Surrogate-model predictions

## α-cristobalite-type SiO$_2$(001)–RuAl(110) interface
ML-predicted r2SCAN+rVV10 results
remark: this method failed a lab check: a work of adhesion's change between two substrates
W$_{sep}$: 1.9 J m-2

## TiO$_2$(112) [I4$_1$/amd] deposited on HoN(100)
ML-predicted r2SCAN+rVV10 results
W$_{sep}$: 0.89 J m-2

## VTc(100) deposited on PtS(001)
ML-predicted r2SCAN+rVV10 results
remark: this method failed a lab check: work of separation
W$_{sep}$: 4.37 J m-2

## Pt(100) deposited on CaGe$_2$O$_5$(100)
ML-predicted r2SCAN+rVV10 results
remark: this method failed a lab check: work of separation
W$_{sep}$: 1.23 J m-2

## CoAl$_2$O$_4$(100) deposited on SiO$_2$(001) [I$\bar{4}$2d]
ML-predicted r2SCAN+rVV10 results
W$_{sep}$: 2.75 J m-2

## Bi(01$\bar{1}$5) deposited on FeB(001)
ML-predicted r2SCAN+rVV10 results
W$_{sep}$: 1.48 J m-2

## Ba$_3$SnO(100) deposited on orthorhombic BaTiO$_3$(100)
ML-predicted r2SCAN+rVV10 results
remark: this method failed a lab check: work of separation
W$_{sep}$: 2.75 J m-2

## Fd-3m SrPd2(100) on P63/mmc Ti2AlC(0001)
ML-predicted r2SCAN+rVV10 results
W$_{sep}$: 3.25 J m-2

## ZrSiSe(001) deposited on Nb$_3$Al$_2$C(100)
ML-predicted r2SCAN+rVV10 results
W$_{sep}$: 1.56 J m-2

## Ca-terminated CaZrO$_3$(010)–AgMg(110) interface
ML-predicted r2SCAN+rVV10 results
remark: this method failed a lab check: a work of adhesion's change between two substrates
W$_{sep}$: 0.99 J m-2

## SrNb$_2$O$_6$(010) deposited on SrN$_2$O$_6$(110)
ML-predicted r2SCAN+rVV10 results
W$_{sep}$: 0.77 J m-2

## FeCo(110) deposited on Zr$_5$Ge$_3$(0001)
ML-predicted r2SCAN+rVV10 results
W$_{sep}$: 3.46 J m-2

## Cmcm VB(010) on Cmcm CaTi2O4(010)
ML-predicted r2SCAN+rVV10 results
W$_{sep}$: 3.3 J m-2

## MoC(10$\bar{1}$0) deposited on Y$_2$C$_3$(100)
ML-predicted r2SCAN+rVV10 results
W$_{sep}$: 3.01 J m-2

## C2/m Al2O3(100) on Aem2 Bi2TeO5(100)
ML-predicted r2SCAN+rVV10 results
W$_{sep}$: 0.5 J m-2

## Ti$_2$AlN(0001) deposited on PrCd(100)
ML-predicted r2SCAN+rVV10 results
W$_{sep}$: 2.7 J m-2

## NdPt$_2$(110) deposited on La$_2$Zr$_2$O$_7$(110)
ML-predicted r2SCAN+rVV10 results
remark: this method failed a lab check: work of separation
W$_{sep}$: 1.33 J m-2

## Ibam Ti6Ge5(110) on P63/mmc Re(10-10)
ML-predicted r2SCAN+rVV10 results
W$_{sep}$: 4.63 J m-2

## ScNi$_2$(100) deposited on RuSi(100)
ML-predicted r2SCAN+rVV10 results
remark: this method failed a lab check: work of separation
W$_{sep}$: 4.7 J m-2

## R-3m PdCoO2(01-12) on Pnma BaCeO3(001)
ML-predicted r2SCAN+rVV10 results
remark: this method failed a lab check: work of separation
W$_{sep}$: 1.58 J m-2

## YAg(110) deposited on Ni$_2$B(110)
ML-predicted r2SCAN+rVV10 results
W$_{sep}$: 3.81 J m-2

## Pm-3m ScPt3(110) on P63/mmc Zn(0001)
ML-predicted r2SCAN+rVV10 results
W$_{sep}$: 3.5 J m-2

## Im-3m Na(110) on Pna21 CdP2(100)
ML-predicted r2SCAN+rVV10 results
remark: this method failed a lab check: work of separation
W$_{sep}$: 0.86 J m-2

## Ti$_3$AlC(100) deposited on Ni$_3$Sn$_4$(001)
ML-predicted r2SCAN+rVV10 results
W$_{sep}$: 3.32 J m-2